Estimates for ideal, clean interfaces

| compound | method | W_sep [J m⁻²] |
|---|---|---|
| Pm-3n W(110) on Pm-3m Cu3Au(110) | ML-predicted r2SCAN+rVV10 | 4.39 |
| cubic LaZn(110)/fluorite-type NiSi2(111) | ML-predicted r2SCAN+rVV10 | 2.61 |